| Formula | Space group | Theory | Result |
|---|---|---|---|
| La2CoSb3 | Ibca | ML-r2SCAN+rVV10 | plasma frequency 2.26 eV |
| Y5Mg4ScSi4Sn3 | P-4m2 | ML-r2SCAN | plasma frequency 2.34 eV |
| Hf-Co-Ag compound HfCo4Ag | F-43m | ML-r2SCAN | plasma frequency 3.94 eV |
| Sr-Pd-Au compound Sr6Pd2Au | P-31m | ML-r2SCAN | plasma frequency 2.44 eV |
| Ga6GeIr5O24 | P-6m2 | ML-r2SCAN | plasma frequency 0.85 eV |
| Mg-Rh-Pd compound Mg6RhPd5 | Cmmm | ML-r2SCAN | plasma frequency 5.55 eV |
| Nb2AgS5 | Cmcm | ML-r2SCAN+rVV10 | plasma frequency 1.91 eV |
| Ge2Sb2Te3 | R-3m | ML-r2SCAN | plasma energy in r2SCAN 5.01 eV |